ML-r²SCAN predicts that Mn3Lu/ZrO2 (remark: a learned potential made the glass) has a rigid work of separation of 3.74 J/m2. ML-r²SCAN+rVV10 with HSE06 band edges predicts that tetragonal ZrAl3(001) on orthorhombic SrZrO3(010) (remark: this method failed a lab check) has a Schottky barrier Φ_n of 1.19 eV. ML-r²SCAN predicts that Br and Eu on each other's sites in Eu2O2Br (C2/m) (charge: 0) has an energy required to interchange two atoms on nearby lattice sites of 4.65 eV. ML-r²SCAN gives Sc–Si–O glass (18.6 at.% Sc, 17.9 at.% Si and 63.6 at.% O) (remark: a learned potential made the glass) a formation energy per atom (ΔE_f) of -3.27 eV per atom. ML-HSE06+SOC predicts that Si1−xGex (x = 0.03125)/Si1−xGex (x = 0.09375), coherently strained to (001)-oriented Si0.25Ge0.75 (remark: this method failed a lab check) has a valence band step from Si0.90625Ge0.09375 to Si0.96875Ge0.03125 of -0.03 eV. ML-r²SCAN predicts that La3InGaS6 (Cmcm) has a formation energy per atom of -1.83 eV per atom. ML-r²SCAN predicts that Y7Sc5MnAl2N15 (No. 4) has an ε_∞ (r2SCAN) of 8.1. ML-r²SCAN with HSE06 band edges predicts that the VIr3/InAlP2(110) interface (remark: this method failed a lab check) has a Schottky barrier Φ_n of 1.02 eV.